## VPt/AlN(000-1) interface
ML-r2SCAN with HSE06 band edges results
remark: this method failed a lab check
Schottky barrier Φ_n: 2.27 eV

## ScCo/CdSe(0001) interface
ML-r2SCAN with HSE06 band edges results
remark: this method failed a lab check
Schottky barrier Φ_n: -0.54 eV

## Au3Zn on CdS(0001)
ML-r2SCAN with HSE06 band edges results
remark: this method failed a lab check
Schottky barrier Φ_n: 0.44 eV

## Ta5B6/β-Ga2O3(100) interface
ML-r2SCAN with HSE06 band edges results
remark: this method failed a lab check
Schottky barrier Φ_n: 0.36 eV